Compound & Symmetry & Case & Method & Remark & Result \\
\hline
Ga5Rh & Cmmm, #65 & (110) facet & ML-DFT-r2SCAN & - & work function Φ 4.3 eV \\
K2Cr2TiS6 & C2/m, #12 & (151) facet & ML-r2SCAN+rVV10 & - & surface energy σ 0.6 J m⁻² \\
CaTi6Ga2Sn4O24 & Cc, #9 & - & ML-DD-RSH-CAM & - & predicted bandgap energy 5.4 eV \\
ZrNi2Si2/β-Ga2O3(001) stack & - & - & ML-r2SCAN with HSE06 band edges & this method failed a lab check & n-SBH 0.2 eV \\
a-Sb52Te5S43 (at.%) & - & - & ML-r2SCAN+rVV10 & a learned potential made the glass & energy of formation ΔE_f -0.1 eV/atom \\
1L MoSSe (S side down)/Tl(0001) & - & - & ML-r2SCAN+rVV10 with HSE06 band edges & this method failed a lab check & n-SBH 0.2 eV \\
CdCoP2O7 & P1, #1 & - & ML-r2SCAN+U & - & valence-band hole effective mass 12 m₀ \\
film of orthorhombic CrB(021) on orthorhombic Ca2Sn(100) & - & - & ML-r2SCAN+rVV10 with HSE06 band edges & this method failed a lab check & n-SBH 0.2 eV \\
Cu5P2OSe & Cmc21 & - & ML-DFT-HSE06 & - & predicted bandgap energy 0.0 eV \\
orthorhombic OsAs2(010) grown on orthorhombic Sr2Nb2O7(010) & - & - & ML-r2SCAN+rVV10 & this method failed a lab check & work of separation per unit area 0.4 J m⁻² \\
YInO3/YLuO3, strained to BiScO3 (001) & - & - & an ML model of a dielectric-dependent hybrid + spin-orbit coupling & this method failed a lab check & VBO (first layer relative to the second layer) -0.3 eV \\
InP/Al0.75Ga0.25As0.75P0.25, strained to InP (001) & - & - & ML-HSE06 + spin-orbit coupling & this method failed a lab check & VBO (first layer relative to the second layer) -0.2 eV \\